Estimates for ideal, clean interfaces

{"formula": "Pm-3m YbPd(111) on P-3m1 Ba5Ta4O15(0001)", "xc": "ML-estimated r2SCAN+rVV10", "remark": "this method failed a lab check: work of separation", "work of separation [J/m²]": 1.25}
{"formula": "NiSi2(111) [Fm-3m]/BiFeO3(11-20) [R3c]", "xc": "ML-estimated r2SCAN+rVV10", "remark": "this method failed a lab check: work of separation", "work of separation [J/m²]": 2.08}
{"formula": "P6/mmm YSi2(10-10) on P42/mnm RuO2(110)", "xc": "ML-estimated r2SCAN+rVV10", "work of separation [J/m²]": 3.06}
{"formula": "TmAu(110) [Pm-3m]/ZnSe(110) [F-43m]", "xc": "ML-estimated r2SCAN+rVV10", "remark": "this method failed a lab check: work of separation", "work of separation [J/m²]": 1.44}
{"formula": "NbAs(001) [I41md]/Pd(110) [Fm-3m]", "xc": "ML-estimated r2SCAN+rVV10", "work of separation [J/m²]": 4.53}
{"formula": "Ca4Bi2O(001) [I4/mmm]/Cs2HgO2(001) [I4/mmm]", "xc": "ML-estimated r2SCAN+rVV10", "work of separation [J/m²]": 0.23}
{"formula": "ZrTe(10-10) [P-6m2]/Nb(110) [Im-3m]", "xc": "ML-estimated r2SCAN+rVV10", "work of separation [J/m²]": 2.2}
{"formula": "TaIr3(111) [Pm-3m]/FeF2(101) [P42/mnm]", "xc": "ML-estimated r2SCAN+rVV10", "remark": "this method failed a lab check: work of separation", "work of separation [J/m²]": 1.76}
{"formula": "Ir(001) on MoC(10−10) (tungsten carbide structure)", "xc": "ML-estimated r2SCAN+rVV10", "remark": "this method has passed no lab check, and failed one on pairs that react", "work of separation [J/m²]": 5.35}
{"formula": "Ba3In2O6(001) [I4/mmm]/SrNiF6(11-20) [R-3m]", "xc": "ML-estimated r2SCAN+rVV10", "work of separation [J/m²]": 0.95}
{"formula": "Al(111) [Fm-3m]/ZrS2(0001) [P-3m1]", "xc": "ML-estimated r2SCAN+rVV10", "remark": "this method failed a lab check: work of separation", "work of separation [J/m²]": 0.61}
{"formula": "Pnma BaCeO3(010) on Fm-3m CaTe(100)", "xc": "ML-estimated r2SCAN+rVV10", "work of separation [J/m²]": 0.94}
{"formula": "Pm-3m TiRe(100) on P-43m Cu3NbSe4(100)", "xc": "ML-estimated r2SCAN+rVV10", "remark": "this method failed a lab check: work of separation", "work of separation [J/m²]": 1.97}
{"formula": "R-3 CaSnO3(01-12) on I-4 InPS4(100)", "xc": "ML-estimated r2SCAN+rVV10", "work of separation [J/m²]": 0.37}
{"formula": "Hf3Te2(001) [I4/mmm]/ZnTe(100) [F-43m]", "xc": "ML-estimated r2SCAN+rVV10", "remark": "this method failed a lab check: work of separation", "work of separation [J/m²]": 0.28}
{"formula": "Pd(100) [Fm-3m]/Ti(10-10) [P63/mmc]", "xc": "ML-estimated r2SCAN+rVV10", "work of separation [J/m²]": 5.47}